crystal & space group & system & method & remark & result \\
\hline
magnesium chromium nitride Mg3CrN4 & Pmn21 & - & ML-HSE & - & predicted band gap E_g 3.00 eV \\
Ac3AgSiS7 & P63 & - & ML-r²SCAN+rVV10 & - & incompressibility 66 GPa \\
Ag2BeBr4 & I-42m & - & ML-r²SCAN+rVV10 & - & incompressibility 23.0 GPa \\
zinc cadmium sulfide ZnCdS2 & Pmm2 & - & ML-r²SCAN+rVV10 & without LO-TO splitting & highest phonon wavenumber at q = 0 (without LO–TO splitting) 319 cm-1 \\
amorphous Ga50In28Nb22 oxide & - & - & ML-r²SCAN & a learned potential made the glass & static relative permittivity 15.0 \\
GeTiO4 & P-1 & Ge–Ti antisite pair, charge: 0 & ML-r²SCAN & - & energy cost of swapping two nearby atoms 0.15 eV \\
AgSr3AlSb2Se2 & P2/m & - & ML-r²SCAN & - & ΔH_f -1.36 eV/atom \\
Ag2HgSiO4 & Pmn21 & - & ML-r²SCAN & - & ΔH_f -1.23 eV/atom \\
K3TmV2O8 & P-3m1 & Tm on K's site & ML-HSE & further charges may be stable; 4f levels left out & donor level (+/0) above E_v 4.54 eV \\
samarium silver uranium oxide SmAgUO5 & P4/nmm & (113)-oriented surface & ML-r²SCAN & - & surface energy 0.77 J m⁻² \\
cubic RuSi(110)/orthorhombic AlInN2(100) [wurtzite (11-20)] stack & - & - & ML-r²SCAN+rVV10 with HSE06 band edges & - & E_v(RuSi) - E_v(AlInN2) 1.91 eV \\
niobium silicide Nb10Si7 & P-31m & (0001)-oriented surface & ML-r²SCAN & - & work function φ 3.66 eV \\
amorphous Ta46Hf31Se23 oxide & - & - & ML-r²SCAN & a learned potential made the glass & static relative permittivity 15.6 \\
tantalum tungsten silicide TaW3Si8 & P4/mmm & - & ML-r²SCAN & - & shear modulus G 188 GPa \\
amorphous Si0.9Pr0.1O1.19N0.51 on GaN & - & - & ML-r²SCAN with hybrid band edges & a learned potential made the glass; this method failed a lab check; 4f levels left out & conduction-edge offset (Si0.9Pr0.1O1.19N0.51 relative to GaN) 3.13 eV \\
Ni2Pd3 & R-3m & - & ML-r²SCAN & - & Drude plasma energy ħΩ_p 6.22 eV \\
Ca2SeS & Pmc21 & N on S's site, in the growth that favours it most & ML-r²SCAN+rVV10 with HSE06 band edges & further charges may be stable & ΔH_f (E_F = E_VBM + E_g/2) 1.51 eV \\
NaCoGe2O6 & Cm & - & ML-r²SCAN & - & CBM effective mass 3.5 m0 \\
LaCu8Al4 & I4/mmm & - & ML-r²SCAN & - & ΔH_f -0.26 eV/atom \\
In-doped Ti at 800 K & - & - & ML-r²SCAN & - & ΔG_seg (bulk → GB) -0.23 eV \\
Sr-Pt-Bi compound Sr2Pt2Bi & C2/c & (001)-oriented surface & ML-r²SCAN+rVV10 & - & work function φ 3.03 eV \\
SiB3 & Imma & P on Si's site & ML-r²SCAN with HSE06 band edges & further charges may be stable & donor level (+/0) above E_v 1.75 eV \\
Cs2Rb3KCl6 & C2/m & - & ML-r²SCAN+rVV10 & - & shear modulus G 8.0 GPa \\
Ag-Au-Zn compound AgAu3Zn2 & Cmmm & - & ML-r²SCAN & - & predicted band gap E_g 0.00 eV \\